Surrogate-model predictions for materials that may not exist (not calculations):

At the ML-HSE06 level, ordered CdSiSb$_{0.25}$AsP$_{0.75}$ in Cm shows a predicted E$_{gap}$ of 1.40 eV. At the ML-HSE06 level, KTl(HF$_{2}$)$_{2}$ in I422 shows a predicted E$_{gap}$ of 5.96 eV. According to ML-HSE06, Sr$_{4}$Sc$_{3}$Te$_{3}$I$_{27}$Br$_{2}$ in P$\bar{1}$ has a predicted E$_{gap}$ of 2.27 eV. At the ML-HSE06 level, Sr$_{8}$Pd$_{8}$O$_{23}$ in I4mm shows a predicted E$_{gap}$ of 0.00 eV.